Surrogate-model predictions

cubic Cs(110) grown on cubic BN(100)
functional: estimated r2SCAN+rVV10
remark: this method failed a lab check: work of separation
work of separation: 1.8 J/m2